Rough figures, taken from calculations and perturbed at random.

For a substitutional Be impurity (Ge or Si site) at the Si0.75Ge0.25-on-Si(001) interface (1.69 x 10^14 cm^-2) (remark: the alloy is an ordered stand-in), the energy change on moving the impurity from bulk silicon to the interface expected from approximate HSE06 is about -0.30 eV.
For the O interstitial at the interface between the Si layer and the underlying Si0.75Ge0.25(001) (0.83 x 10^14 cm^-2) (remark: the alloy is an ordered stand-in; a nearly equal site gives another shift), the interfacial segregation energy relative to bulk Si0.75Ge0.25 expected from approximate r²SCAN is about 0.06 eV.
For the Si-for-Al or Si-for-Ga substitution at the heterointerface of Al0.25Ga0.75As on (001)-oriented GaAs (1.56 x 10^14 cm^-2), the interfacial segregation energy relative to bulk GaAs at the approximate r²SCAN level of theory is -0.1 eV.
This section concerns Al substituting for Ge or Si at the Si/Si0.75Ge0.25(001) interface (1.66 x 10^14 cm^-2) (remark: the alloy is an ordered stand-in), whose interfacial segregation energy relative to bulk Si0.75Ge0.25 in approximate HSE06 is 0.04 eV.
Going by approximate r²SCAN, the energy change on moving the impurity from bulk silicon to the interface for Pb substituting for Ge or Si at the Ge/Si(111) heterointerface (1.95 x 10^14 cm^-2) should be 0.0 eV.
Evaluating the energy change on moving the impurity from bulk germanium to the interface for Al substituting for Ge or Si at the Ge/Si(110) heterointerface (1.59 x 10^14 cm^-2) with approximate r²SCAN gives about 0.04 eV.
Turning to Mg substituting for Ge or Si at the Ge/Si(110) heterointerface (1.59 x 10^14 cm^-2), the approximate HSE06 energy change on moving the impurity from bulk germanium to the interface amounts to 0.07 eV.
For a system consisting of Br as an interstitial at the interface of GaP on Si(001) (0.84×10¹⁴ per cm²), the approximate r²SCAN energy change on moving the impurity from bulk silicon to the interface is about 0.4 eV.
As for the B-for-Al or B-for-Ga substitution at the heterointerface of Al0.25Ga0.75As on (001)-oriented GaAs (0.78 x 10^14 cm^-2), the interfacial segregation energy relative to bulk Al0.25Ga0.75As with approximate r²SCAN comes out at about 0.06 eV.
This section concerns the Zn-for-Ga or Zn-for-In substitution at the heterointerface of In0.25Ga0.75N on (0001)-oriented GaN (2.85 x 10^14 cm^-2), whose interfacial segregation energy relative to bulk In0.25Ga0.75N in approximate HSE06 is 0.01 eV.
At the approximate HSE06 level, the interfacial segregation energy relative to bulk Si0.5Ge0.5 for Al in place of Ge or Si at the interface of Si0.5Ge0.5 on Ge(001) (1.55×10¹⁴ per cm²) (remark: the alloy is an ordered stand-in) is -0.17 eV.
For H_i at the Ge/Si(111) heterointerface (1.95 x 10^14 cm^-2), approximate r²SCAN gives the energy change on moving the impurity from bulk germanium to the interface as about -0.1 eV.
As for Sn in place of Ge at the interface of GaAs on Ge(001) (0.78×10¹⁴ per cm²), the energy change on moving the impurity from bulk germanium to the interface with approximate r²SCAN comes out at -0.16 eV.
